At the ML-r²SCAN+rVV10 level, monolayer α-In2Se3 (octahedral In down) on As(01-12) shows a Wad (unrelaxed) of 0.35 J/m2.

According to ML-r²SCAN+rVV10, Ag(110)/WSe2 monolayer has a Wad (unrelaxed) of 0.69 J/m2.

At the ML-r²SCAN+rVV10 level, Ru(0001)/MoSSe monolayer (S side down) shows a Wad (unrelaxed) of 1.68 J/m2.

At the ML-r²SCAN+rVV10 level, ZrN(100)/WSi2N4 monolayer shows a Wad (unrelaxed) of 0.61 J/m2.

At the ML-r²SCAN+rVV10 level, Ti(10-10)/h-BN monolayer shows a Wad (unrelaxed) of 1.61 J/m2.

According to ML-r²SCAN+rVV10, Pd(111)/α-In2Se3 monolayer (tetrahedral In down) has a Wad (unrelaxed) of 1.19 J/m2.

According to ML-r²SCAN+rVV10, monolayer phosphorene on Cr(110) has a Wad (unrelaxed) of 5.05 J/m2.

At the ML-r²SCAN+rVV10 level, Ti(0001)/PtS2 monolayer shows a Wad (unrelaxed) of 5.71 J/m2.

According to ML-r²SCAN+rVV10, Y(10-10)/ZrS2 monolayer has a Wad (unrelaxed) of 3.11 J/m2.

According to ML-r²SCAN+rVV10, TiC(100)/WSSe monolayer (S side down) has a Wad (unrelaxed) of 0.43 J/m2.

At the ML-r²SCAN+rVV10 level, Sb(0001)/ZrSe2 monolayer shows a Wad (unrelaxed) of 0.27 J/m2.

According to ML-r²SCAN+rVV10, In(101)/MoSSe monolayer (Se side down) has a Wad (unrelaxed) of 0.44 J/m2.

At the ML-r²SCAN+rVV10 level, monolayer GaSe on TiN(110) shows a Wad (unrelaxed) of 1.57 J/m2.

At the ML-r²SCAN+rVV10 level, Ru(0001)/phosphorene monolayer shows a Wad (unrelaxed) of 3.80 J/m2.

According to ML-r²SCAN+rVV10, monolayer BiOBr on TaN(110) has a Wad (unrelaxed) of 1.57 J/m2.

At the ML-r²SCAN+rVV10 level, Td-WTe2/WSSe monolayer (S side down) shows a Wad (unrelaxed) of 0.26 J/m2.